ML-DFT (r2SCAN) gives GaTi3C [C2/m, #12] a heat of formation of -0.68 eV/atom.

an ML model of a dielectric-dependent hybrid+SOC predicts that KTa0.75Sb0.25O3/CaZrO3 on KNbO3(001) (remark: this method failed a lab check) has a hole barrier from KTa0.75Sb0.25O3 into CaZrO3 of 0.03 eV.

ML-DFT (r2SCAN) predicts that Cu4In3Al3Ba4O15 [Pm-3m, #221] has an ion-clamped dielectric constant (r²SCAN) of 4.25.

ML-TASK predicts that Hg2Zn2RbAs2P [P1, #1] has a predicted band gap Eg of 0.80 eV.

ML-r²SCAN+U gives a neutral vacant Mg site in Zn3MgO9V2 [P2_1/c, #14] (Mg-rich conditions) an E_f of 9.25 eV.

ML-DFT (r2SCAN) predicts that GaCu5Ta6 [Cmmm, #65] has a plasma frequency of 4.55 eV.

ML-r²SCAN+rVV10 predicts that Fm-3m RbCl(100) on Cmcm Ta3N5(110) (remark: this method failed a lab check) has an ideal work of separation of 0.43 J m⁻².

ML-r²SCAN+U gives GeV2O4F2 [Pnma, #62] (remark: without LO-TO splitting) a highest optical phonon frequency at Γ of 834 cm^-1.